Cd1 Cs2 Ge1 Te4 (space group I-42m) by ML-r2SCAN+rVV10 => vibrational free energy F_vib at T = 298 K -75 meV atom⁻¹